Read every value below as a machine-learned estimate of what the stated method would give, not as a calculation or measurement. Some random noise has been added.

ML-predicted r2SCAN | one cobalt atom in an interstitial position at the junction of Y$_{3}$Si$_{5}$ and SiGe (100) (remark: an idealized interface) | interface segregation energy | -1.65 eV
Going by ML-predicted r2SCAN+rVV10, the interfacial work of separation (both surfaces relaxed, impurity retained by the one that binds it more strongly) for the Ru (0001)/Al$_{2}$SiO$_{5}$ (001) stack with 12.3 atoms/nm² of boron between the layers (remark: this method failed a lab check: a work of adhesion's change between two substrates) should be 1.54 J/m^2.
Turning to aluminum at an interstitial site trapped by the Bi3V cluster in Si, the ML-predicted HSE06 trap binding energy (last interstitial only, all species neutral, positive if trapped) amounts to 2.8 eV.
Our ML-predicted r2SCAN+rVV10 estimate of the relaxed work of adhesion for the Ag (111)/W-ended WC (0001) interface with silicon impurities at 5.9e14 cm⁻² (remark: this method has passed no lab check, and failed one on pairs that react) is 1.9 J/m^2.
With the ML-predicted r2SCAN functional, the segregation energy (dopant energy at the best interface site minus that inside the semiconductor) for arsenic on the Si sublattice at the Ti$_{3}$Cu$_{4}$/Si (100) interface (remark: an idealized interface) works out to -0.86 eV.
Result for the Pt (111)-on-Ga-ended Ti$_{2}$GaC (0001) interface carrying aluminum impurities at 8.8e14 cm⁻² (remark: not checked against measurements), ML-predicted r2SCAN level, relaxed separation work (lower of the values for leaving the impurity on the film or on the substrate): 2.30 J/m^2.
If ML-predicted HSE06 is used for W on Cd's site next to interstitial Cu in zinc-blende CdTe (F-43m), the resulting binding energy (positive if they attract) (between neutral defects) is 0.6 eV.
If ML-predicted HSE06 is used for the complex formed when one palladium atom in an interstitial position joins a complex of one vacancy and one Se on adjoining lattice sites in diamond cubic Si (Fd-3m) (remark: all defects neutral), the resulting stepwise interstitial binding energy is about 3.7 eV.
What does ML-predicted HSE06 give for the E_bind (isolated defects minus complex) for neutral pair from neutral constituents of a complex of a La-on-Al substitution and interstitial Ag in AlN? about 0.3 eV.
For the interface segregation energy (referenced to the dopant inside the semiconductor, negative if the best interface site attracts it) of one antimony atom in place of a host Si atom at the interface that SiGe (110) forms with RhGe (MnP type) (remark: an idealized interface), ML-predicted r2SCAN yields -1.64 eV.
If you need the Eb (positive means attraction) for neutral defects for a sodium–chlorine defect pair (Na(In)–Cl(i)) in cubic In2O3, ML-predicted HSE06 gives about 2.69 eV.
Question: For P on O's site next to interstitial Ni in wurtzite BeO (P63mc), what is the binding energy (positive if they attract) (between neutral defects) in ML-predicted HSE06? Answer: 6.6 eV.
The binding energy of the complex for neutral defects (> 0 is attractive) obtained with ML-predicted HSE06 for Pd in an interstitial position adjacent to a substitutional Si impurity (Pd_{i}–Si_{Ge}) in diamond-cubic germanium (Fd-3m, #227) is about 0.2 eV.
The ML-predicted r2SCAN functional places the bulk-to-interface transfer energy (dopant energy at the best interface site minus that in the semiconductor) for a single nitrogen interstitial where NbGe$_{2}$ meets Si (110) (remark: an idealized interface) at -1.33 eV.
